Provenance: each value below was estimated by a machine-learned model emulating the named method, and none was calculated or measured. Some random noise has been added.

When erbium on SiGe(001) with an extra Pd atom between lattice sites at the interface (remark: an idealized interface) is treated with estimated r²SCAN, the best-site segregation energy is -2.3 eV.
With the estimated r²SCAN functional, the best-site segregation energy for a substitutional Mg atom placed at the Zr5Ge3 (Mn5Si3 type)-on-silicon(111) interface (remark: an idealized interface) works out to about -2.5 eV.
Estimated r²SCAN dopant segregation energy (best interface site relative to the semiconductor interior, negative if the interface is preferred) for one Be atom in place of a host Si atom at an interface site in the tungsten digermanide/silicon(111) stack (remark: an idealized interface): -1.80 eV.
If you need the minimum segregation energy (interface minus semiconductor interior, at the most favourable site) for the H interstitial at the Y2Au (relaxed from COD 2018284)/silicon(110) interface (remark: an idealized interface), estimated r²SCAN gives about -2.11 eV.
If you need the minimum segregation energy (interface minus semiconductor interior, at the most favourable site) for WNi4 on silicon(110) with Zn at a site normally held by Si at the interface (remark: an idealized interface), estimated r²SCAN gives about -1.4 eV.
In the case of the Sc interstitial at the buried interface of a-In0.9P0.1O1.6-covered silicon(001) (remark: an idealized interface; a learned potential made the glass), the bulk-to-interface segregation energy from estimated r²SCAN is -6.37 eV.
Q: What is the estimated r²SCAN segregation energy for an interstitial Au atom at the interface between strontium (fcc) and silicon(111) (remark: an idealized interface)? A: -3.86 eV.
